Estimates from a network trained on simulations.

Compound; Symmetry; Case; Functional; Remark; Result
cubic Ca3Sn5Ni12; Ia-3d, #230; V_Ni^×, μ_Ni at the Ni-rich limit; ML-r2SCAN+rVV10; -; energy of formation 0.4 eV
orthorhombic AgInGeSe3; Cmcm, #63; -; ML-DFT-HSE06; -; predicted band gap 0.9 eV
orthorhombic C14H16CuN6At2(010); Cmc21, #36; from the bulk band edges; ML-DFT-HSE06; -; IP 6.0 eV
GaAs/GaAs0.5P0.5 on GaAs0.8125Sb0.1875(001); -; -; ML-HSE06 + spin-orbit coupling; this method failed a lab check; VBO (GaAs − GaAs0.5P0.5) 0.1 eV
SrB2O4; Pbcn; Ho on Sr's site; ML-r2SCAN with HSE06 band edges; "further charges may be stable; 4f levels left out"; (+/0) CTL above the VBM 5.6 eV
fcc aluminum; -; gallium dissolved at low concentration; ML-DFT-r2SCAN; -; solution enthalpy referenced to the pure solute element 0.3 eV
Os (0001)/SnO2 (100); -; -; ML-r2SCAN+rVV10; this method failed a lab check; work of separation 2.2 J/m^2
orthorhombic Cd2Sr2GeTe2; Fdd2, #43; V_Te^×, μ_Te at the Te-rich limit; ML-r2SCAN+rVV10; -; energy of formation 3.7 eV
tetragonal LaNi2Si2N; I4/mmm, #139; -; ML-DFT-r2SCAN; -; bulk elastic modulus 159 GPa
ScIn3Ga13N17; Fmm2; -; ML-DFT-r2SCAN; -; m_h* 1.5 mₑ
orthorhombic Tb3MnB7(001); Cmcm, #63; -; ML-DFT-r2SCAN; -; E_vac − E_F 3.0 eV
hexagonal FrAc2SbSe2; P63/mmc, #194; -; ML-DFT-HSE06; -; predicted band gap 1.2 eV